Approximate values from a learned model for materials that may not exist (not calculations)

ML-r2SCAN+rVV10 shifted to the HSE06 gap gives C<sub>15</sub>H<sub>15</sub>N<sub>5</sub>O<sub>2</sub> [P-1] a refractive index at a wavelength of 589 nm of 1.94.

ML-r2SCAN predicts that K2Tl2SnO6 [C2/m] has a stiffness matrix element C<sub>44</sub> of 21.3 GPa.

ML-r2SCAN+U predicts that SrMnIrO<sub>4</sub> [Cmcm] has a gravimetric heat capacity at constant volume (298 K) of 0.350 J/g·K.

ML-r2SCAN gives ScAlZnGaNi<sub>3</sub> [P3m1] a reflectance at 550 nm of 50.1 %.